Surrogate-model predictions

Formula & Functional & Remark & Interfacial work of separation [J m-2] \\
\hline
P63/mmc Ti2AlN(10-10)/P3121 Te(10-10) junction & ML-predicted r2SCAN+rVV10 & this method failed a lab check: work of separation & 1.73 \\
Imma Zn2SnO4(001) [spinel (100)]/C2/m Ga2O3(100) junction & ML-predicted r2SCAN+rVV10 & - & 2.25 \\
Pm-3m SrMg(111)/P6/mmm YSi2(10-11) junction & ML-predicted r2SCAN+rVV10 & - & 1.53 \\
P-6m2 NbN(10-10) on F-43m AlSb(110) & ML-predicted r2SCAN+rVV10 & this method failed a lab check: work of separation & 1.35 \\
Fm-3m LaH2(110)/Pnma MoO3(100) junction & ML-predicted r2SCAN+rVV10 & this method failed a lab check: work of separation & 3.08 \\
P63/mmc Zr2InN(10-10) on Pm-3n V3Sn(100) & ML-predicted r2SCAN+rVV10 & - & 2.37 \\
P4/mmm BaNb4O6(100)/Pm-3m TlBr(110) junction & ML-predicted r2SCAN+rVV10 & this method failed a lab check: work of separation & 0.92 \\
Mo2C(111) (ζ-Fe2N structure)/Y(0001) interface & ML-predicted r2SCAN+rVV10 & this method has passed no lab check, and failed one on pairs that react & 3.4 \\
P21/m TaSe3(001)/Fm-3m Cs2ZrCl6(110) junction & ML-predicted r2SCAN+rVV10 & this method failed a lab check: work of separation & 0.22 \\
Fd-3m LaNi2(100)/P-3m1 La2O2S(0001) junction & ML-predicted r2SCAN+rVV10 & this method failed a lab check: work of separation & 1.3 \\
P6/mmm LaZn5(10-10)/P63/mcm Zr5Al3C(10-10) junction & ML-predicted r2SCAN+rVV10 & - & 2.8 \\
Pm-3m HfRu(100)/Fm-3m K2Te(110) junction & ML-predicted r2SCAN+rVV10 & this method failed a lab check: work of separation & 1.17 \\
Pm-3m VRh3(100)/P63/mmc Mg(0001) junction & ML-predicted r2SCAN+rVV10 & - & 3.52 \\
Fm-3m Ac(110)/Fm-3m NbN(100) junction & ML-predicted r2SCAN+rVV10 & - & 1.5 \\
P63/mmc PtSn(10-11)/Fm-3m Co2MnGe(111) junction & ML-predicted r2SCAN+rVV10 & - & 3.47 \\
TiO2(001) (anatase structure)/Sc(0001) interface & ML-predicted r2SCAN+rVV10 & this method failed a lab check: a work of adhesion's change between two substrates & 3.14 \\